Predictions of a model fitted to DFT for real and hypothetical materials.

Crystal  Method  Remark  ΔV$_T$ [V]
stack with a mixed oxide of molybdenum (50%) and zirconium (50%) between amorphous SiO$_2$ and amorphous HfO$_2$  ML-DFT-r2SCAN  a learned potential made the glass; this method failed a lab check; the HfO2 is largely crystalline  -0.177
stack with a mixed oxide of lanthanum (50%) and sodium (50%) between amorphous SiO$_2$ and amorphous HfO$_2$  ML-DFT-r2SCAN  a learned potential made the glass; this method failed a lab check; the HfO2 is largely crystalline  -1.200
amorphous SiO2/HfO2 with an oxide layer of 50% In and 50% P  ML-DFT-r2SCAN  a learned potential made the glass; this method failed a lab check; the HfO2 is largely crystalline  -0.257
SiO$_2$/HfO$_2$ (amorphous, dipole layer: Ra oxide, cation dose: 3.6×10¹⁴/cm²)  ML-DFT-r2SCAN  a learned potential made the glass; this method failed a lab check; the HfO2 is largely crystalline  -1.120
amorphous SiO2/HfO2 with an oxide layer of 50% Ag and 50% Dy  ML-DFT-r2SCAN  a learned potential made the glass; this method failed a lab check; the HfO2 is largely crystalline  -0.835
amorphous SiO2/HfO2 with an oxide layer of 50% Ge and 50% Yb  ML-DFT-r2SCAN  a learned potential made the glass; this method failed a lab check; the HfO2 is largely crystalline  -0.124
stack with a mixed oxide of sodium (75%) and scandium (25%) between amorphous SiO$_2$ and amorphous HfO$_2$  ML-DFT-r2SCAN  a learned potential made the glass; this method failed a lab check; the HfO2 is largely crystalline  -1.308
stack with a mixed oxide of praseodymium (50%) and indium (50%) between amorphous SiO$_2$ and amorphous HfO$_2$  ML-DFT-r2SCAN  a learned potential made the glass; this method failed a lab check; the HfO2 is largely crystalline  -0.411
stack with a mixed oxide of phosphorus (75%) and gallium (25%) between amorphous SiO$_2$ and amorphous HfO$_2$  ML-DFT-r2SCAN  a learned potential made the glass; this method failed a lab check; the HfO2 is largely crystalline  -0.298
stack with a mixed oxide of gadolinium (50%) and tungsten (50%) between amorphous SiO$_2$ and amorphous HfO$_2$  ML-DFT-r2SCAN  a learned potential made the glass; this method failed a lab check; the HfO2 is largely crystalline  -0.251
amorphous SiO2/HfO2 with an oxide layer of 50% Ca and 50% Te  ML-DFT-r2SCAN  a learned potential made the glass; this method failed a lab check; the HfO2 is largely crystalline  -0.746
stack with a mixed oxide of magnesium (75%) and beryllium (25%) between amorphous SiO$_2$ and amorphous HfO$_2$  ML-DFT-r2SCAN  a learned potential made the glass; this method failed a lab check; the HfO2 is largely crystalline  -0.259